# Predictions of a model fitted to DFT (not simulated directly)

RaSrWO5 (Pnma); ML-r²SCAN; B0: 94 GPa
Mg₂BeS₃ (Imm2); ML-r²SCAN+rVV10; G: 28.0 GPa
amorphous BCaOxNy (B:Ca = 80:20, O:N = 76:24); ML-r²SCAN+rVV10 (remark: a learned potential made the glass); volumetric mass density: 2.33 g/cm3
ZnSiO₃(100) contacted by Ni₂Si(101); ML-r²SCAN+rVV10 with HSE06 band edges (remark: this method failed a lab check); electron Schottky barrier: 2.11 eV
LiLaBi (Pnma), (100) surface plane; ML-r²SCAN+rVV10; E_vac − EF: 2.57 eV
In₀.₂₅Ga₀.₇₅As₀.₆₈₇₅P₀.₃₁₂₅/Al₀.₅₆₂₅Ga₀.₄₃₇₅As interface grown on GaAs(001); ML-HSE06 with spin–orbit coupling (remark: this method failed a lab check); conduction band lineup (Al₀.₅₆₂₅Ga₀.₄₃₇₅As measured from In₀.₂₅Ga₀.₇₅As₀.₆₈₇₅P₀.₃₁₂₅): 0.40 eV
Y₄Si₃ (I-43d); ML-r²SCAN; plasma frequency: 0.62 eV
PtCr₈Zr₇ (Cmmm), zirconium vacancy hopping, path: the easiest; ML-r²SCAN on a learned potential's paths; diffusion barrier: 0.95 eV
Li₂BeGeS₄ (Pna2₁); ML-r²SCAN; ε∞ (r2SCAN): 4.55
K₄ZnAs₂ (R-3m); ML-r²SCAN and r²SCAN+rVV10; total (electronic + ionic) dielectric constant: 7.6
BaPtO₃ (barium platinate) (C2/m); ML-r²SCAN; electron effective mass m*: 2.10 mₑ
CdSnP₂(110) contacted by Ni₃Sn₄(001); ML-r²SCAN+rVV10 with HSE06 band edges (remark: this method failed a lab check); electron Schottky barrier: 0.40 eV
Lu₂Al₄Ga₃AgAu₂ (C222₁), (110) surface plane; ML-r²SCAN; E_vac − EF: 4.16 eV
GaN(11−20) (wurtzite type)–Zn(0001) interface; ML-r²SCAN+rVV10 (remark: this method failed a lab check); W_sep: 1.16 J/m²
TaN(11−20) (ε-TaN structure)–Pd(001) interface; ML-r²SCAN+rVV10 (remark: this method failed a lab check); W_sep: 2.69 J/m²
CdAlIO₆ (P-31c), (11-24) surface plane, from the bulk band edges; ML-r²SCAN; ionization energy: 8.16 eV
C₁₂H₁₂N₂O₂Ge (P-1); ML-HSE06; estimated band gap: 3.57 eV
Co₂BeB₂ (P4/mbm); ML-r²SCAN; formation energy from the elements: -0.22 eV atom⁻¹
BaGaTe₂O₇ (Ama2), barium vacancy, defect formation energy minimized over growth conditions; ML-r²SCAN with HSE06 band edges (remark: further charges may be stable); defect formation energy E^f for a mid-gap Fermi level: 2.85 eV
amorphous Ge₃₃Se₅₃Sn₁₄; ML-r²SCAN+rVV10 (remark: a learned potential made the glass); volumetric mass density: 4.98 g/cm3
Sb₂Te₃ (antimony tritelluride) (R-3m), oxygen-on-antimony substitution, defect formation energy minimized over growth conditions; ML-r²SCAN+rVV10 with HSE06 band edges (remark: further charges may be stable); defect formation energy E^f for a mid-gap Fermi level: 0.91 eV
Fe₅AlSi₂ (P4/mmm); ML-r²SCAN; plasma frequency: 3.75 eV
crystalline Zr3WN4 on amorphous HfO2; ML-r²SCAN (remark: a learned potential made the glass; this method failed a lab check); EWF: 3.95 eV
AgMg₂InTe₄ (Pmm2); ML-r²SCAN; ε∞ (r2SCAN): 6.69